{"formula": "SrGeTeSe", "sg": "Pmm2", "xc": "ML-r²SCAN+rVV10", "bulk modulus B_0 [GPa]": 38.8}
{"formula": "tetragonal CaSi4Y", "sg": "I-4m2, No. 119", "xc": "ML-r2SCAN meta-GGA", "predicted band gap [eV]": 0.00}
{"formula": "orthorhombic potassium hexachloroplatinate", "sg": "Fmmm, No. 69", "case": "K(i) center", "xc": "ML-DD-RSH-CAM", "remark": "further charges may be stable", "charge-state transition level (+1/0) referenced to the VBM [eV]": 3.48}
{"formula": "BaAsSe3", "sg": "R3m", "xc": "ML-r²SCAN+rVV10", "bulk modulus B_0 [GPa]": 32.9}